## amorphous Ti76B24 oxynitride with 16% N
ML-r²SCAN+rVV10 results
remark: a learned potential made the glass
modulus of elasticity: 124 GPa

## a-(HfO2)0.693(Sc2O3)0.117(SiO2)0.19
ML-r²SCAN+rVV10 results
remark: a learned potential made the glass
modulus of elasticity: 131 GPa

## a-(SiO2)0.582(Lu2O3)0.277(Ta2O5)0.142
ML-r²SCAN+rVV10 results
remark: a learned potential made the glass
modulus of elasticity: 86 GPa

## amorphous Cr81Hf8B7Ta4
ML-r2SCAN meta-GGA results
remark: a learned potential made the glass; the modulus is about 15% above a fully relaxed glass's
modulus of elasticity: 121 GPa

## a-Si0.7Al0.3O0.984N0.578
ML-r²SCAN+rVV10 results
remark: a learned potential made the glass
modulus of elasticity: 150 GPa

## Ti49Ta42Ni9 amorphous alloy
ML-r2SCAN meta-GGA results
remark: a learned potential made the glass; the modulus is about 15% above a fully relaxed glass's
modulus of elasticity: 102 GPa

## Fe49Co31Al8Si12 amorphous alloy
ML-r2SCAN meta-GGA results
remark: a learned potential made the glass; the modulus is about 15% above a fully relaxed glass's
modulus of elasticity: 158 GPa

## a-Si60C22N18 (at.%, 2.427 g/cc)
ML-r²SCAN+rVV10 results
remark: a learned potential made the glass
modulus of elasticity: 162 GPa

## a-Ge25Si37Te14Se24
ML-r²SCAN+rVV10 results
remark: a learned potential made the glass
modulus of elasticity: 44.8 GPa

## a-Zn59Fe29N4O8 (1.809 g/cc)
ML-r²SCAN+rVV10 results
remark: a learned potential made the glass
modulus of elasticity: 83 GPa

## amorphous Al71Ba29 oxide
ML-r²SCAN+rVV10 results
remark: a learned potential made the glass
modulus of elasticity: 78 GPa

## amorphous Bi50Zr30Ba20 oxide
ML-r²SCAN+rVV10 results
remark: a learned potential made the glass
modulus of elasticity: 50.6 GPa

## Hf-Sr-O-N glass (cation ratio Hf:Sr = 88:12, N/(N+O) = 0.25)
ML-r²SCAN+rVV10 results
remark: a learned potential made the glass
modulus of elasticity: 139 GPa

## a-Al22Ga9Te69
ML-r²SCAN+rVV10 results
remark: a learned potential made the glass
modulus of elasticity: 24.3 GPa

## a-Bi21Sb40Te19Se20
ML-r²SCAN+rVV10 results
remark: a learned potential made the glass
modulus of elasticity: 25.5 GPa

## a-Ni61Zr14N25
ML-r2SCAN meta-GGA results
remark: a learned potential made the glass; the modulus is about 15% above a fully relaxed glass's
modulus of elasticity: 131 GPa

## a-In0.64Ge0.26Al0.1O0.884N0.497
ML-r²SCAN+rVV10 results
remark: a learned potential made the glass
modulus of elasticity: 111 GPa

## amorphous Si47H53 at 2.072 g/cm³
ML-r²SCAN+rVV10 results
remark: a learned potential made the glass
modulus of elasticity: 73 GPa

## amorphous Nb49Sn38Al13 oxide
ML-r²SCAN+rVV10 results
remark: a learned potential made the glass
modulus of elasticity: 99 GPa

## a-(HfO2)0.76(SiO2)0.24
ML-r²SCAN+rVV10 results
remark: a learned potential made the glass
modulus of elasticity: 125 GPa

## amorphous Sb18Se82
ML-r²SCAN+rVV10 results
remark: a learned potential made the glass
modulus of elasticity: 15.2 GPa

## a-Al44As21Se35
ML-r²SCAN+rVV10 results
remark: a learned potential made the glass
modulus of elasticity: 50.1 GPa

## a-Si0.84B0.16O0.395N1.016
ML-r²SCAN+rVV10 results
remark: a learned potential made the glass
modulus of elasticity: 199 GPa

## amorphous Si88Co12 oxynitride with 10% N
ML-r²SCAN+rVV10 results
remark: a learned potential made the glass
modulus of elasticity: 81 GPa

## a-(SnO2)0.56(TiO2)0.22(In2O3)0.099(ZnO)0.121
ML-r²SCAN+rVV10 results
remark: a learned potential made the glass
modulus of elasticity: 121 GPa

## a-Si33H28N28C11 (2.782 g/cc)
ML-r²SCAN+rVV10 results
remark: a learned potential made the glass
modulus of elasticity: 220 GPa

## a-Zr22Ga15Se63
ML-r²SCAN+rVV10 results
remark: a learned potential made the glass
modulus of elasticity: 39.4 GPa

## amorphous Cu64La28W8 oxide
ML-r²SCAN+rVV10 results
remark: a learned potential made the glass
modulus of elasticity: 71 GPa

## amorphous Fe66Al18Hf16 oxynitride with 49% N
ML-r²SCAN+rVV10 results
remark: a learned potential made the glass
modulus of elasticity: 134 GPa

## a-Zr19Ge13As46Se22
ML-r²SCAN+rVV10 results
remark: a learned potential made the glass
modulus of elasticity: 45.5 GPa

## amorphous Ti44Ta46Ni10
ML-r2SCAN meta-GGA results
remark: a learned potential made the glass; the modulus is about 15% above a fully relaxed glass's
modulus of elasticity: 105 GPa

## amorphous As22Se50Te28
ML-r²SCAN+rVV10 results
remark: a learned potential made the glass
modulus of elasticity: 15.9 GPa